Machine-learning estimates, not calculations

ML-r²SCAN+rVV10 predicts that hexagonal CaIn2P2(0001) covered by hexagonal Hf5Si3(0001) (remark: this method failed a lab check: work of separation) has a work of separation W_sep of 2.62 J/m².
ML-r²SCAN+rVV10 predicts that hexagonal LaBr3(10-10) covered by trigonal La2O3(0001) has a work of separation W_sep of 0.46 J/m².
ML-r²SCAN+rVV10 gives rhombohedral Sr2NI(10-14) covered by orthorhombic SnS(100) a work of separation W_sep of 0.68 J/m².
ML-r²SCAN+rVV10 gives trigonal BeF2(10-10) covered by rhombohedral InBO3(10-11) a work of separation W_sep of 1.49 J/m².
ML-r²SCAN+rVV10 predicts that cubic YMg(111) covered by orthorhombic Co2Si(001) has a work of separation W_sep of 2.97 J/m².
ML-r²SCAN+rVV10 gives rhombohedral LiPb(11-20) covered by hexagonal Pt2B(10-10) a work of separation W_sep of 2.01 J/m².
ML-r²SCAN+rVV10 predicts that orthorhombic ScAlN2(100) [wurtzite (11-20)] covered by cubic ZnGa2O4(111) has a work of separation W_sep of 3.18 J/m².
ML-r²SCAN+rVV10 predicts that CsCl-type NdCd(100) covered by bcc Cr(110) has a work of separation W_sep of 2.74 J/m².
ML-r²SCAN+rVV10 gives fcc Pb(100) covered by hexagonal Nb2GaC(0001) a work of separation W_sep of 2.52 J/m².
ML-r²SCAN+rVV10 gives monoclinic MgWO4(010) covered by tetragonal HfO2(001) a work of separation W_sep of 0.89 J/m².
ML-r²SCAN+rVV10 gives orthorhombic perovskite NaMgF3(101) covered by PbFCl-type CaHBr(001) a work of separation W_sep of 0.29 J/m².
ML-r²SCAN+rVV10 gives Ca(001) on Mo-ended Mo2B(001) (CuAl2 structure) (remark: this method has passed no lab check, and failed one on pairs that react) a work of separation W_sep of 2.29 J/m².
ML-r²SCAN+rVV10 gives P6/mmm LaZn5(11-21) on Fm-3m Ni(100) a work of separation W_sep of 3.63 J/m².
ML-r²SCAN+rVV10 gives I41md NbP(101) on Fm-3m Cu(110) a work of separation W_sep of 3.13 J/m².
ML-r²SCAN+rVV10 gives orthorhombic TcP3(100) covered by cubic NiMnSb(110) (remark: this method failed a lab check: work of separation) a work of separation W_sep of 2.04 J/m².
ML-r²SCAN+rVV10 predicts that half-Heusler DyNiSb(110) covered by hexagonal Hf(0001) (remark: this method failed a lab check: work of separation) has a work of separation W_sep of 2.96 J/m².
ML-r²SCAN+rVV10 predicts that zircon-type HfSiO4(101) covered by tetragonal HgCdTe2(100) [zincblende (110)] has a work of separation W_sep of 0.52 J/m².
ML-r²SCAN+rVV10 gives cubic ScNiBi(110) covered by fluorite-type PtIn2(110) (remark: this method failed a lab check: work of separation) a work of separation W_sep of 2.37 J/m².
ML-r²SCAN+rVV10 predicts that orthorhombic Te2SO7(110) covered by tetragonal Y2BiO2(101) (remark: this method failed a lab check: work of separation) has a work of separation W_sep of 1.08 J/m².
ML-r²SCAN+rVV10 predicts that Pb(111) on ZnGa2O4(001) (spinel structure) (remark: this method failed a lab check: a work of adhesion's change between two substrates) has a work of separation W_sep of 0.83 J/m².
ML-r²SCAN+rVV10 predicts that P-3m1 Sc2C(0001) on P63/mmc Tl(0001) has a work of separation W_sep of 1.94 J/m².
ML-r²SCAN+rVV10 predicts that I4/mmm Ba2ZrS4(001) on Pmc21 ScAlN2(010) [wurtzite (10-10)] has a work of separation W_sep of 1.64 J/m².
ML-r²SCAN+rVV10 predicts that cubic KZnF3(100) covered by cubic AgBr(100) has a work of separation W_sep of 0.69 J/m².
ML-r²SCAN+rVV10 predicts that tetragonal Zr3Ge(100) covered by fcc Rh(100) has a work of separation W_sep of 5.18 J/m².
ML-r²SCAN+rVV10 predicts that rhombohedral NaScO2(10-14) covered by trigonal MgBr2(0001) has a work of separation W_sep of 0.23 J/m².
ML-r²SCAN+rVV10 predicts that I41/amd Mo2N(100) on Pnnm PtGe2(110) has a work of separation W_sep of 2.42 J/m².
ML-r²SCAN+rVV10 predicts that cubic YbHg(111) covered by tetragonal Hf2Ge(112) has a work of separation W_sep of 2.63 J/m².
ML-r²SCAN+rVV10 predicts that rhombohedral Al4C3(0001) covered by hexagonal Hf(10-11) (remark: this method failed a lab check: work of separation) has a work of separation W_sep of 2.72 J/m².
ML-r²SCAN+rVV10 predicts that monoclinic Ta2O5(111) covered by orthorhombic Ti3B4(001) (remark: this method failed a lab check: work of separation) has a work of separation W_sep of 2.72 J/m².
ML-r²SCAN+rVV10 predicts that hexagonal C(0001) covered by cubic Ca(110) has a work of separation W_sep of 0.8 J/m².
ML-r²SCAN+rVV10 gives cubic CrN(100) covered by orthorhombic PdSe2(001) a work of separation W_sep of 0.97 J/m².
ML-r²SCAN+rVV10 gives cubic PbSe(110) covered by rock-salt ThP(100) (remark: this method failed a lab check: work of separation) a work of separation W_sep of 1.08 J/m².